# Learned estimates of DFT results for real and hypothetical materials

Task: estimate the ML-r²SCAN result for tetragonal Hf<sub>3</sub>MnNi<sub>12</sub> [P4/mmm].
Answer: ΔH<sub>f</sub> -0.39 eV/atom

Q: What does an ML model of a dielectric-dependent hybrid with spin–orbit coupling give for the LaAl<sub>x</sub>Ga<sub>1−x</sub>O<sub>3</sub> (x = 0.75)/PbTiO<sub>3</sub> heterojunction, coherently strained to (001)-oriented SrTiO<sub>3</sub> (remark: this method failed a lab check)?
A: The band offset CBM(PbTiO<sub>3</sub>) − CBM(LaAl<sub>0.75</sub>Ga<sub>0.25</sub>O<sub>3</sub>) is -2.24 eV.

Task: estimate the ML-r²SCAN result for Hf2Ga3 on InAlAs2(001).
Answer: γ<sub>int</sub> 0.59 J/m2

Task: estimate the ML-r²SCAN result for the Pd_Ru + Ru_Pd antisite pair in tetragonal Ru<sub>3</sub>PdO<sub>8</sub> [I-42m] (charge: 0).
Answer: energy cost of swapping two nearby atoms 0.29 eV